Machine-learning estimates for possibly hypothetical materials (not simulated directly).

formula & method & interfacial energy σ [J/m^2] \\
\hline
InAlAs₂(110) covered by pentatantalum trisilicide & ML-r2SCAN & 1.49 \\
aluminum phosphide (001) covered by Ti₂AlC & ML-r2SCAN & 0.19 \\